Predictions of a model fitted to DFT for possibly hypothetical materials.

ML-r2SCAN+rVV10 with HSE06 band edges run on C2/m As2Te3(201) on P4/nmm LaOCl(001) finished: valence band offset (film relative to the substrate) = 2.90 eV
ML-r2SCAN+rVV10 with HSE06 band edges run on tetragonal CaMoO4 (001) on orthorhombic ZnGeN2 (010) finished: valence band offset (film relative to the substrate) = -1.84 eV